Surrogate-model predictions

We ran ML-HSE06 on the Si_S-N_i complex in zinc-blende ZnS (remark: shallow levels aren't counted) and found that its +2/+1 transition level relative to the CBM (downward) is 3.06 eV.